# Surrogate-model predictions for real and hypothetical materials (not first-principles results)

In₀.₂₅Ga₀.₇₅As₀.₅₆₂₅Sb₀.₄₃₇₅/AlₓGa₁₋ₓAs (x = 0.5625) interface, (110) orientation, at the in-plane lattice constant of GaAs by ML-HSE06 + SOC (remark: this method failed a lab check) => electron barrier from the first layer into the second 0.45 eV
AlₓGa₁₋ₓAs (x = 0.125)/AlₓGa₁₋ₓN (x = 0.5625) interface, (0001) orientation, at the in-plane lattice constant of AlN by ML-HSE06 + SOC (remark: this method failed a lab check) => electron barrier from the first layer into the second 0.54 eV
In₀.₃₇₅Ga₀.₆₂₅As₀.₃₇₅P₀.₆₂₅/InP interface, (110) orientation, at the in-plane lattice constant of InP by ML-HSE06 + SOC (remark: this method failed a lab check) => electron barrier from the first layer into the second 0.15 eV
AlAs₁₋ₓSbₓ (x = 0.375)/GaAs₁₋ₓSbₓ (x = 0.25) interface, (001) orientation, at the in-plane lattice constant of AlAs₀.₅₆₂₅P₀.₄₃₇₅ by ML-HSE06 + SOC (remark: this method failed a lab check) => electron barrier from the first layer into the second 0.23 eV
Hg₀.₅Mg₀.₅Se₀.₁₂₅Te₀.₈₇₅/AlₓGa₁₋ₓSb (x = 0.6875) interface, (001) orientation, at the in-plane lattice constant of In₀.₇₅Al₀.₂₅Sb by ML-HSE06 + SOC (remark: this method failed a lab check) => electron barrier from the first layer into the second 0.48 eV
AlₓGa₁₋ₓAs (x = 0.0625)/InₓGa₁₋ₓAs (x = 0.5625) interface, (001) orientation, at the in-plane lattice constant of GaAs by ML-HSE06 + SOC (remark: this method failed a lab check) => electron barrier from the first layer into the second -0.44 eV
In₀.₂₅Ga₀.₇₅As₀.₀₆₂₅Sb₀.₉₃₇₅/Cd₀.₅Mg₀.₅S₀.₉₃₇₅Te₀.₀₆₂₅ interface, (001) orientation, at the in-plane lattice constant of GaSb by ML-HSE06 + SOC (remark: this method failed a lab check) => electron barrier from the first layer into the second 0.03 eV
InAs/Al0.75Ga0.25Sb on GaAs(001) by ML-HSE06 + SOC (remark: this method failed a lab check) => electron barrier from the first layer into the second 0.64 eV
AlAs₁₋ₓSbₓ (x = 0.875)/Al₀.₈₇₅Ga₀.₁₂₅As₀.₇₅Sb₀.₂₅ interface, (001) orientation, at the in-plane lattice constant of Al₀.₃₇₅Ga₀.₆₂₅Sb by ML-HSE06 + SOC (remark: this method failed a lab check) => electron barrier from the first layer into the second -0.47 eV
Zn₀.₇₅Mg₀.₂₅S₀.₀₆₂₅Te₀.₉₃₇₅/ZnTe interface, (001) orientation, at the in-plane lattice constant of CdS₀.₇₅Te₀.₂₅ by ML-HSE06 + SOC (remark: this method failed a lab check) => electron barrier from the first layer into the second 0.10 eV
Al₀.₂₅Ga₀.₇₅As₀.₇₅Sb₀.₂₅/Si₁₋ₓGeₓ (x = 0.03125) interface, (001) orientation, at the in-plane lattice constant of GaAs by ML-HSE06 + SOC (remark: this method failed a lab check) => electron barrier from the first layer into the second -0.79 eV
AlAs₁₋ₓPₓ (x = 0.8125)/Al₀.₃₇₅Ga₀.₆₂₅As₀.₂₅P₀.₇₅ interface, (001) orientation, at the in-plane lattice constant of InP by ML-HSE06 + SOC (remark: this method failed a lab check) => electron barrier from the first layer into the second 0.17 eV